vanadium dihydride (110)/CsHgF3(110)
functional: ML-r2SCAN+rVV10 with HSE06 band edges
remark: this method failed a lab check
barrier height ΦBn: 0.11 eV

niobium arsenide (001)/RbNdSe2(10-14)
functional: ML-r2SCAN+rVV10 with HSE06 band edges
remark: this method failed a lab check; 4f levels left out
barrier height ΦBn: 0.39 eV

molybdenum monoboride (001)/aluminum nitride (11-20)
functional: ML-r2SCAN+rVV10 with HSE06 band edges
remark: this method failed a lab check
barrier height ΦBn: 2.81 eV

Fm-3m TbAs(100) on P-43m Cu3NbSe4(110), fit 4
functional: ML-r2SCAN+rVV10 with HSE06 band edges
remark: this method failed a lab check; 4f levels left out
barrier height ΦBn: 0.91 eV

AuZn(100)/terbium nitride (100)
functional: ML-r2SCAN+rVV10 with HSE06 band edges
remark: this method failed a lab check; 4f levels left out
barrier height ΦBn: -0.27 eV

R-3m As(0001) on P-4m2 Ga2AsP(001) [zincblende (100)]
functional: ML-r2SCAN+rVV10 with HSE06 band edges
remark: this method failed a lab check
barrier height ΦBn: 1.39 eV

nickel monoaluminide (110)/cadmium oxide (100)
functional: ML-r2SCAN+rVV10 with HSE06 band edges
remark: this method failed a lab check
barrier height ΦBn: -1.04 eV

Sb2Te(0001)/aluminum phosphide (100)
functional: ML-r2SCAN+rVV10 with HSE06 band edges
remark: this method failed a lab check
barrier height ΦBn: 1.04 eV

Ta3AlC2(0001)/tin tungstate (010)
functional: ML-r2SCAN+rVV10 with HSE06 band edges
remark: this method failed a lab check
barrier height ΦBn: 0.08 eV

silver(110)/sodium fluoride (100)
functional: ML-r2SCAN+rVV10 with HSE06 band edges
remark: this method failed a lab check
barrier height ΦBn: 3.55 eV

P63/mmc Co(10-10) on R-3m Bi2Te3(0001)
functional: ML-r2SCAN+rVV10 with HSE06 band edges
remark: this method failed a lab check
barrier height ΦBn: -0.66 eV

IrGe4(10-11)/tristrontium silicate (110)
functional: ML-r2SCAN+rVV10 with HSE06 band edges
remark: this method failed a lab check
barrier height ΦBn: 3.09 eV

tantalum(110)/cadmium metaarsenate (10-11)
functional: ML-r2SCAN+rVV10 with HSE06 band edges
remark: this method failed a lab check
barrier height ΦBn: 0.19 eV

titanium nitride (100)/zinc carbonate (10-14)
functional: ML-r2SCAN+rVV10 with HSE06 band edges
remark: this method failed a lab check
barrier height ΦBn: 1.32 eV

R32 Ni3Se2(10-11) on Fm-3m Ba2MgWO6(100)
functional: ML-r2SCAN+rVV10 with HSE06 band edges
remark: this method failed a lab check
barrier height ΦBn: 1.46 eV

silver(111)/RbLuS2(0001)
functional: ML-r2SCAN+rVV10 with HSE06 band edges
remark: this method failed a lab check
barrier height ΦBn: 3.07 eV

PrHg(110)/monoclinic HZO(001) [ferroelectric hafnia (100)]
functional: ML-r2SCAN+rVV10 with HSE06 band edges
remark: this method failed a lab check; 4f levels left out
barrier height ΦBn: 1.07 eV

hexagonal yttrium disilicide (10-10)/sodium yttrium sulfide (10-14)
functional: ML-r2SCAN+rVV10 with HSE06 band edges
remark: this method failed a lab check
barrier height ΦBn: 1.04 eV

body-centered cubic tungsten(110)/copper aluminum diselenide (101)
functional: ML-r2SCAN+rVV10 with HSE06 band edges
remark: this method failed a lab check
barrier height ΦBn: 1.13 eV

silver subfluoride (10-10)/aluminum nitride (0001)A
functional: ML-r2SCAN+rVV10 with HSE06 band edges
remark: this method failed a lab check
barrier height ΦBn: 3.83 eV

palladium silicide (0001)/Mg2NF(001)
functional: ML-r2SCAN+rVV10 with HSE06 band edges
remark: this method failed a lab check
barrier height ΦBn: 1.79 eV

C2/m TaAs2(100) on P-1 In4Sn3O12(001)
functional: ML-r2SCAN+rVV10 with HSE06 band edges
remark: this method failed a lab check
barrier height ΦBn: -0.44 eV

pentaniobium trisilicide (101)/CaSnF6(01-12)
functional: ML-r2SCAN+rVV10 with HSE06 band edges
remark: this method failed a lab check
barrier height ΦBn: 0.81 eV

zirconium ditelluride (0001)/magnesium silicide (111)
functional: ML-r2SCAN+rVV10 with HSE06 band edges
remark: this method failed a lab check
barrier height ΦBn: 0.50 eV